Approximate values from a learned model (not first-principles results):

ML-r2SCAN with HSE06 band edges predicts that Mg_Ga in tetragonal double perovskite GaSr₂SbO₆ (in the growth that favours it most) (remark: further charges may be stable) has a formation energy with Fermi level in mid gap of 0.23 eV.
ML-r2SCAN+rVV10 gives amorphous Si92Zr8 oxynitride with 6% N (remark: a learned potential made the glass) a Young's modulus of 76 GPa.